Machine-learning estimates, not calculations

{"formula": "ferroelectric orthorhombic HfO2", "case": "vanadium interstitial paired with F on the O site", "xc": "surrogate HSE06", "binding energy Eb (> 0 is attractive) for F_O^{+1} + vanadium_i^{0} -> (F_O–vanadium_i)^{+1} [eV]": 0.08}
{"formula": "monoclinic ZrO2", "case": "extra, interstitial O atom beside Sc on the Zr site", "xc": "estimated HSE06", "remark": "shallow levels aren't counted", "thermodynamic 0/-1 level above the valence band [eV]": 1.3}
{"formula": "3C-SiC", "case": "one Se atom in place of a host Si atom directly beside substitutional Au on the C site", "xc": "ML-HSE06", "remark": "shallow levels aren't counted", "transition level above valence band (0/-1) [eV]": 1.59}